| compound | functional | remark | electron barrier [eV] |
|---|---|---|---|
| diamond(111)/YNi interface | ML-r2SCAN with HSE06 band edges | this method failed a lab check | 4.08 |